Please note that all values here are machine-learned estimates of the indicated method's results, not actual calculations or measurements. Some random noise has been added.

Method: ML-r2SCAN; property: segregation energy (best interface site versus semiconductor bulk, negative values favour pile-up); structure: an interstitial W atom at the interface that Si(001) forms with Hf (remark: an idealized interface); value: -2.2 eV.
The predicted segregation energy for interstitial Ru placed at the Li-on-SiGe(110) interface (remark: an idealized interface), using ML-r2SCAN, is about -0.90 eV.
For the segregation energy (final minus initial energy as the dopant leaves the semiconductor interior for the best interface site) of O at an interstitial site located at the Ge(110)/Hf5Si3 (Mn5Si3 type) boundary (remark: an idealized interface), ML-r2SCAN yields -1.6 eV.
The short answer is that the ML-r2SCAN segregation energy per dopant atom for a single Co interstitial where NiAl meets Ge(110) (remark: an idealized interface) is -2.9 eV.
For interstitial Cu where YSi (CrB type) meets Ge(110) (remark: an idealized interface), the bulk-to-interface segregation energy expected from ML-r2SCAN is -1.6 eV.
Within ML-r2SCAN, the dopant segregation energy (positive if the dopant prefers the semiconductor interior to every interface site) for S on the Si sublattice at the Si(111) face beneath a layer of Sb (remark: an idealized interface) comes to -1.50 eV.
The ML-r2SCAN prediction for the dopant segregation energy (best interface site relative to the semiconductor interior, negative if the interface is preferred) of substitutional Mg on the Si site in the interfacial region of Na (bcc)/Si(001) (remark: an idealized interface) is about -1.92 eV.
For interstitial Al placed at the Li-on-SiGe(001) interface (remark: an idealized interface), the ML-r2SCAN segregation energy per dopant atom is -2.2 eV.
Going by ML-r2SCAN, the bulk-to-interface transfer energy (dopant energy at the best interface site minus that in the semiconductor) for Al at a site normally held by Si at the Si(111) face beneath a layer of PdTe (remark: an idealized interface) should be -2.0 eV.
Within ML-r2SCAN, the segregation energy (minimum dopant energy over interface sites minus its energy within the semiconductor) for the C interstitial at the interface of amorphous Al0.6Si0.4O1.7 on Si(001) (remark: an idealized interface; a learned potential made the glass) comes to about -1.4 eV.
For interstitial W at an interface site in the amorphous TiO2/Si(001) stack (remark: an idealized interface; a learned potential made the glass), ML-r2SCAN gives the interface segregation energy (lowest-energy interface site minus semiconductor bulk site) as -0.2 eV.
The table lists the ML-r2SCAN interfacial segregation energy (energy at the preferred interface site, taking the semiconductor interior as zero) for the Se-on-Si substitution at the interface of Co on Si(001) (remark: an idealized interface) as -1.67 eV.
Within ML-r2SCAN, the interfacial dopant segregation energy for the amorphous La0.6Al0.4O1.5/Ge(001) interface with one Ag atom in an interstitial position (remark: an idealized interface; a learned potential made the glass) comes to about -1.98 eV.
The ML-r2SCAN value of the interface segregation energy (lowest-energy interface site minus semiconductor bulk site) for a single Co interstitial at the boundary between Si(001) and a film of Y5Sn3 (remark: an idealized interface) is -2.2 eV.
The short answer is that the ML-r2SCAN dopant segregation energy for an interstitial Nb atom at the boundary between Ge(001) and a film of La5Si3 (remark: an idealized interface) is -2.61 eV.
ML-r2SCAN segregation energy (final minus initial energy as the dopant leaves the semiconductor interior for the best interface site) for the Na interstitial at the plane of contact between amorphous Sc0.9Hf0.1O1.55 and Si(001) (remark: an idealized interface; a learned potential made the glass): -3.2 eV.
ML-r2SCAN predicts the dopant segregation energy (best interface site relative to the semiconductor interior, negative if the interface is preferred) for substitutional Sn on the Ge site at the plane of contact between Mo and Ge(110) (remark: an idealized interface) to be -0.6 eV.
The ML-r2SCAN value of the segregation energy (negative when the best interface site is more stable than a site inside the semiconductor) for an interstitial Al atom sitting between the Er film and the Si(001) surface (remark: an idealized interface) is -3.7 eV.
